Calculated results with some random noise added

Q: What does approximate HSE06 give for the complex formed by germanium substituting for silicon and boron substituting for silicon in 4H-SiC (remark: at or just beyond a band edge in HSE06)?
A: The (+1/0) CTL above the VBM is -0.41 eV.

Q: What does approximate HSE06 give for the complex formed by yttrium substituting for hafnium and sulfur substituting for oxygen in m-HfO<sub>2</sub> (remark: S_O–Y_Hf(+7) may not be converged; the host may rearrange around S_O–Y_Hf(+5); S_O–Y_Hf(+5) may not be converged; a level of S_O–Y_Hf may be missing)?
A: The (+7/+5) CTL above the VBM is 0 eV.